* TbPtRh6 (space group P4/mmm, No. 123): ML-DFT-r2SCAN highest plasma frequency 5.2 eV
* Zr6Pd5Zn (space group Cmmm, No. 65): ML-DFT-r2SCAN highest plasma frequency 4.4 eV
* Tl4Se2S (space group Cmcm): ML-r2SCAN+rVV10 highest plasma frequency 0.7 eV
* Sc3Mg3PtSi2 (space group P-62m): ML-DFT-r2SCAN highest plasma frequency 3.4 eV
* Ta2Mg3P2 (space group C2/m): ML-DFT-r2SCAN highest plasma frequency 3.8 eV
* Al2CrRuO7 (space group Imma, No. 74): ML-r2SCAN+U highest plasma frequency 1.1 eV
* ScMg8Au6 (space group R-3, No. 148): ML-DFT-r2SCAN highest plasma frequency 4.3 eV
* S3La7In4 (space group P2_1/c, No. 14): ML-DFT-r2SCAN highest plasma frequency 2.0 eV
* BiAl4SnS8 (space group P4/nmm, No. 129): ML-r2SCAN+rVV10 highest plasma frequency 2.6 eV
* Ni7PtGe8 (space group P-1): ML-DFT-r2SCAN highest plasma frequency 4.6 eV
* La8PtFe2Pd (space group P2/m): ML-DFT-r2SCAN highest plasma frequency 2.3 eV
* TcNiSi2 (space group P4/mmm, No. 123): ML-DFT-r2SCAN highest plasma frequency 5.4 eV
* Ti3ReAl2 (space group P-3m1, No. 164): ML-DFT-r2SCAN highest plasma frequency 2.5 eV
* NbTc2 (space group P6_3/mmc, No. 194): ML-DFT-r2SCAN highest plasma frequency 3.8 eV
* Hf6IrSb2 (space group P-62m): ML-DFT-r2SCAN highest plasma frequency 5.7 eV
* SrP5 (space group Immm, No. 71): ML-DFT-r2SCAN highest plasma frequency 4.5 eV